These calculated values have been blurred a little, so none is exact.

Result for Al substituting for Ge or Si at the interface of Ge grown on Si0.25Ge0.75(001) (1.59×10¹⁴ per cm²) (remark: the alloy is an ordered stand-in), approximate r²SCAN level, partition energy ΔE (in Ge − in Si0.25Ge0.75): about 0.0 eV.
For ZrZn deposited on H-terminated diamond(001) (remark: this method failed its lab check), the electron Schottky barrier expected from approximate r2SCAN with HSE06 band edges is about 4.81 eV.
Within approximate r²SCAN, the binding energy of the complex ((La_Zr-V_O)^{2-} from La_Zr^{1-} + V_O^{1-}, > 0 is attractive) for La on Zr's site next to a vacancy of O in monoclinic ZrO2 (P21/c) comes to 0.48 eV.
Estimated E(solute at interface) − E(solute in bulk Al0.25Ga0.75As) for magnesium sitting on aluminum or gallium sites where the Al0.25Ga0.75As layer meets the underlying GaAs(001) (1.56×10¹⁴ per cm²) (approximate r²SCAN): about 0.0 eV.
For interstitial Cl at the Ge/Si(001) interface (1.69×10¹⁴ per cm²) (remark: another sort of site lies lower), the impurity energy at the interface relative to the Si interior expected from approximate r²SCAN is -0.10 eV.
In approximate r²SCAN, the E(solute at interface) − E(solute in bulk Si0.5Ge0.5) associated with the Si0.5Ge0.5/Ge(001) heterojunction with an interfacial Ge or Si atom replaced by As (0.78×10¹⁴ per cm²) (remark: the alloy is an ordered stand-in) is about 0.05 eV.
Modelling the Mo Σ17(334) GB with a tight-site vacancy with approximate r2SCAN (Ansatz, relaxing), one finds that the GB segregation energy E_seg per defect is -3.29 eV.
What does approximate HSE give for the binding energy of the complex (E_F at the CBM, > 0 is attractive) of the (Ta_Mo–H_i) defect complex in 2H-MoS2? about -0.2 eV.
Estimated valence band offset ΔE_v (positive if lower in the substrate) for Pnnm FeP2(001) on C2/c Nb2O5(100) (approximate r2SCAN+rVV10 with HSE06 band edges): 2.74 eV.
The predicted lowest energy found at a separation of 3.79 Å relative to the nearest-neighbor pair (charge state +3) for the (F_O–Sn_Zn) defect complex in ZnO, using approximate r²SCAN, is -0.63 eV.
Approximate r2SCAN (VASP, relaxed, force limit: 0.01) segregation energy with respect to a bulk site for Ga for Si in plane 2 (site 1, with 2 Ge and 2 Si as neighbours) at a contact of amorphous Ti0.33(Si,Ge)0.67 on Si0.5Ge0.5, sample 2: about 0.12 eV.
